formula, space group, functional, static dielectric constant
monoclinic BaNi2P4PbO14, "Cm, no. 8", "ML-r²SCAN+U, with HSE06's ε∞", 11
hexagonal germanium carbide (GeC), "P6_222, no. 180", ML-r²SCANh, 13
orthorhombic Zn7PtO16, "Pban, no. 50", ML-r²SCAN, 13
Sr3Yb6Zn4Cd2O18, I4/mmm, ML-r²SCAN+U and HSE06, 20
triclinic SnCoTa2Se2O6, "P-1, no. 2", ML-r²SCAN+U and HSE06, 19
trigonal Mg4Bi2Se9, "P-3c1, no. 165", ML-r²SCAN, 20
C2H6N4O4VNa, C2, ML-r²SCAN and r²SCAN+rVV10, 5.2
triclinic Tl4Si2Ag2S7, "P-1, no. 2", ML-r²SCAN and r²SCAN+rVV10, 21